Machine-learning estimates, not calculations

surrogate r2SCAN+rVV10 run on I4/mmm Sr2ZnN2(001) on R-3m NaInS2(10-14) finished: work of separation = 1.05 J/m²
surrogate r2SCAN+rVV10 run on Cmcm Gd3NbO7(010) on Fm-3m BaS(100) finished: work of separation = 0.59 J/m²